ML estimates for known or invented materials (not simulated directly):

With ML-DFT-r2SCAN, we obtain for tetragonal TaRh2Pt in I4/mmm a shear modulus of 142 GPa.